Estimates, from a fitted model

For each compound: ML-estimated ΔH_f [eV/at.]; ML-estimated hardness [GPa]; ML-estimated thermal conductivity [W m⁻¹ K⁻¹]
Zr0.96Tl0.04Br3.1 is -1.6, 1.3, 0.87
Ga2Ge is -0.02, 3.8, 36.3
Ca5P4 (space group I4/m) is -1.3, 3.7, 2.63
CsGd3 is 0.04, 0.66, 2.44
Na3Pb3WO3F7 is -2.3, 1.9, 0.77
TiRh3Pt2 is -0.59, 3.4, 33.8
Mo2N3 is -0.33, 18, 33.0
Ag0.928Na2.07YBr0.08Cl5.92 is -2.0, 0.72, 0.56
NaS3 is -0.56, 0.8, 1.61
Fe2GaPb is 0.00, 3.7, 7.5
Ga2F3 is -2.3, 2.5, 2.58
LaAlCo4 is -0.25, 4.7, 13.5
Si1.6Cd0.4 is 0.07, 5.4, 8.6
Te0.41Se0.59 is -0.03, 0.9, 1.41
La15Pr5Si2Pt6 is -0.73, 2.6, 0.77
BaCr2 is 0.25, 2.3, 3.18
PtI is -0.12, 1.0, 15.9
Cu3Mo is 0.16, 3.4, 23.3
LiCaMo2ClO9 is -2.0, 3.3, 1.81
SrGd2 is -0.01, 0.67, 5.6
Li4TaAg3F12 is -2.6, 1.8, 0.68
Br3HgLi is -1.1, 0.43, 0.444
Bi2GeS4 is -0.36, 1.3, 0.80
TlAs is 0.00, 1.3, 3.90